{"compound": "Ba5PdGa2", "space_group": "I4/mcm", "method": "ML-r2SCAN", "B0 [GPa]": 19.6}